Neural-network predictions for possibly hypothetical materials (not calculations).

When AuMo2CrCa4 (space group P2_12_12_1, No. 19) is calculated with ML-r2SCAN meta-GGA, the cohesive energy is 3.36 eV/atom. We ran ML-r2SCAN meta-GGA on Cd4GeS4 (space group I-42m, No. 121) and found that its cohesive energy is 2.74 eV/atom.